Surrogate-model predictions

P-62m TaN(10-11) on P4/mmm Ba2Nb5O9(001) / ML-estimated r2SCAN+rVV10 / separation work 1.89 J/m^2
TaB2 (0001) [P6/mmm] on a TiN (100) [Fm-3m] substrate / ML-estimated r2SCAN+rVV10 / separation work 2.89 J/m^2
Pd4S (100) [P-421c] on a Sr2Sn (100) [Pnma] substrate / ML-estimated r2SCAN+rVV10 (remark: this method failed a lab check: work of separation) / separation work 2.54 J/m^2
PbSe (110) [Fm-3m] on a SnS2 (0001) [P-3m1] substrate / ML-estimated r2SCAN+rVV10 / separation work 0.31 J/m^2
HfN (110) (rock salt type) covered by Ca (001) / ML-estimated r2SCAN+rVV10 (remark: this method has passed no lab check, and failed one on pairs that react) / ideal work of separation (W_sep) 2.49 J/m^2
Sn (101) [I41/amd] on a Nd2O3 (0001) [P-3m1] substrate / ML-estimated r2SCAN+rVV10 (remark: this method failed a lab check: work of separation) / separation work 0.59 J/m^2
TlI (010) [Cmcm] on a CaMg2Bi2 (0001) [P-3m1] substrate / ML-estimated r2SCAN+rVV10 / separation work 0.39 J/m^2
LaTaO4 (100) [P21/c] on a Na2S5 (110) [Pnma] substrate / ML-estimated r2SCAN+rVV10 / separation work 0.52 J/m^2
Pt (100) [Fm-3m] on a NdSe2 (100) [P21/c] substrate / ML-estimated r2SCAN+rVV10 (remark: this method failed a lab check: work of separation) / separation work 2.19 J/m^2
Li (100) [Im-3m] on a ZrO2 (001) [P42/nmc] substrate / ML-estimated r2SCAN+rVV10 (remark: this method failed a lab check: work of separation) / separation work 1.39 J/m^2
Pd3Sn (111) [Pm-3m] on a SrCaSi (001) [Pnma] substrate / ML-estimated r2SCAN+rVV10 (remark: this method failed a lab check: work of separation) / separation work 1.95 J/m^2
AgTaF6 (001) [P42/mcm] on a BaTe (100) [Fm-3m] substrate / ML-estimated r2SCAN+rVV10 / separation work 0.85 J/m^2
Pnma Cr3C2(001) on Pbcn Rh2O3(001) / ML-estimated r2SCAN+rVV10 (remark: this method failed a lab check: work of separation) / separation work 4.36 J/m^2
I4/mmm TiAl3(112) on Fm-3m ZrB12(110) / ML-estimated r2SCAN+rVV10 / separation work 3.71 J/m^2
Pt2Si3 (10-10) [P63/mmc] on a LaN (100) [Fm-3m] substrate / ML-estimated r2SCAN+rVV10 (remark: this method failed a lab check: work of separation) / separation work 1.97 J/m^2
I-4 Ni3P(110) on F-43m ScPtSb(110) / ML-estimated r2SCAN+rVV10 (remark: this method failed a lab check: work of separation) / separation work 2.18 J/m^2
ZnTiO3 (10−14) (ilmenite type) covered by Co (0001) / ML-estimated r2SCAN+rVV10 (remark: this method failed a lab check: a work of adhesion's change between two substrates) / ideal work of separation (W_sep) 1.46 J/m^2
P-6m2 WC(11-20) on P-62m Pd2Si(0001) / ML-estimated r2SCAN+rVV10 / separation work 3.64 J/m^2
P4/mmm MnIr(101) on Fm-3m CaF2(110) / ML-estimated r2SCAN+rVV10 (remark: this method failed a lab check: work of separation) / separation work 0.78 J/m^2
ZrGe (001) [Pnma] on a PdHg (110) [P4/mmm] substrate / ML-estimated r2SCAN+rVV10 / separation work 1.97 J/m^2
Cu3Al (021) [Pmmn] on an AuI (001) [P42/ncm] substrate / ML-estimated r2SCAN+rVV10 (remark: this method failed a lab check: work of separation) / separation work 0.52 J/m^2
Ti8C5 (01-12) [R-3m] on a NaCl (100) [Fm-3m] substrate / ML-estimated r2SCAN+rVV10 (remark: this method failed a lab check: work of separation) / separation work 0.41 J/m^2
P4/mmm TaRu(101) on Fd-3m LaNi2(110) / ML-estimated r2SCAN+rVV10 / separation work 3.77 J/m^2
CuAl2 (211) [I4/mcm] on a ZrSe2 (0001) [P-3m1] substrate / ML-estimated r2SCAN+rVV10 (remark: this method failed a lab check: work of separation) / separation work 0.73 J/m^2
CoB (001) [Pnma] on a Ba3Nb2O8 (01-12) [R-3m] substrate / ML-estimated r2SCAN+rVV10 (remark: this method failed a lab check: work of separation) / separation work 0.97 J/m^2
I4/mcm W2B(101) on Ibam V6Si5(110) / ML-estimated r2SCAN+rVV10 / separation work 5.24 J/m^2
TiRu (110) [Pm-3m] on a LuIr2 (110) [Fd-3m] substrate / ML-estimated r2SCAN+rVV10 / separation work 4.88 J/m^2
ZrB2 (10-11) [P6/mmm] on a Li2AgSb (110) [F-43m] substrate / ML-estimated r2SCAN+rVV10 (remark: this method failed a lab check: work of separation) / separation work 1.86 J/m^2
AgAlSe2 (110) [I-42d] on a SrS (100) [Fm-3m] substrate / ML-estimated r2SCAN+rVV10 / separation work 0.61 J/m^2
TiSi2 (001) [Cmcm] on a Sr2Sn (101) [Pnma] substrate / ML-estimated r2SCAN+rVV10 (remark: this method failed a lab check: work of separation) / separation work 1.45 J/m^2
HoS (100) [Fm-3m] on a SrMg (100) [Pm-3m] substrate / ML-estimated r2SCAN+rVV10 / separation work 1.02 J/m^2
P63/mmc BN(0001) on Fd-3m Ag2MoO4(111) / ML-estimated r2SCAN+rVV10 / separation work 0.38 J/m^2